Estimated by a model fitted to DFT

At the surrogate r2SCAN level, migration of interstitial Pd in ZnTe (F-43m) (zinc-blende, charge 0) shows a migration barrier of 0.33 eV.
According to ML-predicted r2SCAN, interstitially diffusing Ag in the +2 charge state in HfSiO4 (I41/amd) (zircon-type) has a migration enthalpy of 0.29 eV.
According to ML-r2SCAN, Hf_int with charge +2 in SiC (F-43m) (3C) has a diffusion barrier of 1.97 eV.
According to ML-r2SCAN, Lu migration by the interstitial mechanism in InP (F-43m) (zinc-blende, charge +3) has a hopping barrier for long-range diffusion of 1.68 eV.
At the surrogate HSE06 level, migration of interstitial boron in HfO2 (Pca21) (polar orthorhombic, charge +1) shows an activation energy for migration of 1.3 eV.
At the ML-estimated HSE06 level, migration of interstitial Au in WSe2 (P63/mmc) (bulk 2H, charge +1) shows an energy barrier for diffusion (excluding formation) of 0.77 eV.
According to ML-predicted r2SCAN, vacancy-mediated Al_Zr (V_Zr partner) in the -5 charge state in ZrO2 (P21/c) (monoclinic) has a hopping barrier for long-range diffusion of 2.2 eV.
At the ML-HSE06 level, C_Ga + V_Ga complex, q = -2 in Ga2O3 (C2/m) (β-phase) shows a migration barrier of 3.14 eV.
At the surrogate HSE06 level, Al(i)(-1) in ZnSe (F-43m) (zinc-blende) shows a migration barrier of 0.98 eV.
According to ML-estimated HSE06, diffusing Ga interstitials carrying total charge +3 in BeO (wurtzite) has an energy barrier for diffusion (excluding formation) of 1.54 eV.
According to estimated r2SCAN, interstitially diffusing S in charge state 0 in CaF2 (Fm-3m) (fluorite-type) has a migration energy of 0.67 eV.
According to estimated HSE06, Bi interstitial with charge +1 in GeO2 (P3121) (α-quartz) has a migration energy of 0.88 eV.
According to estimated HSE06, Al_C–V_C pair in the 0 charge state in C (diamond-cubic) has an activation energy for migration of 8.77 eV.
According to ML-predicted r2SCAN, S_i with charge -2 in Y2O3 (bixbyite) has a migration enthalpy of 1.67 eV.
According to estimated r2SCAN, sodium migration by the vacancy mechanism in AlN (P63mc) (wurtzite, on Al's site, paired with a vacancy of Al, charge -5) has a hopping barrier for long-range diffusion of 2.52 eV.
According to ML-estimated HSE06, Br migration by the interstitial mechanism in CdTe (F-43m) (zinc-blende, charge +1) has a hopping barrier for long-range diffusion of 0.69 eV.
According to ML-predicted HSE06, the interstitial Cr atom, q = +1 in TiO2 (rutile) has a migration barrier of 1.27 eV.
According to ML-predicted r2SCAN, Ta on interstitial sites in the 0 charge state in zinc-blende GaAs has a migration energy of 1.63 eV.
According to estimated HSE06, Cr interstitial with charge +2 in GaN (wurtzite) has a migration barrier of 1.77 eV.
According to estimated r2SCAN, interstitial S diffusion in LiTaO3 (R3c) (rhombohedral, charge -2) has an activation energy for migration of 1.21 eV.
At the ML-predicted HSE06 level, Cr_i [+3] in Hf0.5Zr0.5O2 in hafnia's polar orthorhombic form, with Hf and Zr in alternate (001) planes shows a migration barrier of 2.71 eV.